Predictions of a model fitted to DFT for possibly hypothetical materials (not first-principles results).

ZnCo<sub>7</sub>Ni<sub>4</sub>PdPt<sub>6</sub> (space group P-1)
functional: ML-r²SCAN
intrinsic resistivity at 300 K: 8 μΩ·cm

LaGeTe<sub>3</sub> (space group P-31m)
functional: ML-HSE06 with spin-orbit coupling where it matters, averaged at 300 K, over all directions
HSE06 mean hole effective mass m<sub>h</sub>*: 0.7 m₀

Nd<sub>2</sub>Cd<sub>3</sub>S<sub>6</sub> (space group P-4m2)
functional: ML-QSGW
remark: 4f levels left out
predicted band gap: 3.1 eV

CaAl<sub>11</sub>Sb<sub>3</sub>Se<sub>3</sub>S<sub>10</sub> (space group I4mm)
functional: ML-HSE06
predicted band gap: 2.7 eV

Ru alloyed with La (T = 500 K)
functional: ML-r²SCAN
free energy change per solute atom on segregation from the bulk to grain boundaries: -1.6 eV

Al alloyed with Ru (T = 800 K)
functional: ML-r²SCAN
free energy change per solute atom on segregation from the bulk to grain boundaries: -0.5 eV

Ca<sub>3</sub>Rh<sub>2</sub>Cd<sub>3</sub> (space group P1)
functional: ML-r²SCAN
formation energy: -0.4 eV atom⁻¹

Sn-Zn-Se glass (25 at.% Zn and 14 at.% Se, balance Sn)
functional: ML-r²SCAN+rVV10
remark: a learned potential made the glass
volumetric mass density: 6.0 g/cm^3

InAs<sub>0.5625</sub>P<sub>0.4375</sub>/AlAs<sub>0.875</sub>Sb<sub>0.125</sub> heterojunction grown on In<sub>0.375</sub>Al<sub>0.625</sub>As(001)
functional: ML-HSE06+SOC
remark: this method failed a lab check
VBO (InAs<sub>0.5625</sub>P<sub>0.4375</sub> − AlAs<sub>0.875</sub>Sb<sub>0.125</sub>): 0.2 eV

(110)-oriented tetragonal Nd<sub>2</sub>CuO<sub>4</sub> surface (space group P4<sub>2</sub>/mbc, no. 135)
functional: ML-r²SCAN+U
remark: 4f levels left out
VBM depth below vacuum: 4.3 eV

(Ti<sub>0.87</sub>Hf<sub>0.13</sub>)O<sub>2</sub> glass
functional: ML-r²SCAN+rVV10
remark: a learned potential made the glass
volumetric mass density: 4.7 g/cm^3

HfGe<sub>7</sub>O<sub>16</sub> (space group P2)
functional: ML-HSE06
predicted band gap: 5.4 eV